Properties predicted by machine learning (not simulated directly)

With ML-r²SCAN, we obtain for a neutral Nb vacancy in NbLi16 [Cmcm] (Nb-rich) an E$_f$ of 0.72 eV.

With ML-r²SCAN, we obtain for Si and Pt on each other's sites in hexagonal ordered LaSi$_{0.5}$Ge$_{0.5}$Pt$_2$ [P6$_2$22, hexagonal] (charge: 0) a formation energy of a close antisite pair of 1.36 eV.

Calculations on the (110) facet of tetragonal Sn$_3$PdRh$_2$ [P$\bar{4}$m2, tetragonal] with ML-BEEF-vdW, on RPBE's structures yield an E$_{ads}$(H) from BEEF-vdW of -0.18 eV.

With ML-r²SCAN, we obtain for the (10-1) surface of Sm2AuSn [P21/m] a WF of 2.94 eV.

Calculations on tetragonal Cu$_4$PdSr$_2$Si$_3$ [P$\bar{4}$m2, tetragonal] with ML-r²SCAN yield a bulk modulus B of 89 GPa.

Calculations on tetragonal AgZn$_6$Ta$_4$Ca [I4/mmm, tetragonal] with ML-r²SCAN yield a Drude plasma frequency of 3.70 eV.

With ML-r²SCAN+rVV10, we obtain for a film of SnSe(010) (Cmcm) on monoclinic SrAl$_4$O$_7$(100) (remark: this method failed a lab check) an ideal work of separation (W$_{sep}$) of 0.57 J m⁻².

With ML-RPBE, we obtain for the (001) surface of Ti3TcZn2 [P4/mmm] a carbon adsorption energy calculated with the RPBE functional of 0.10 eV.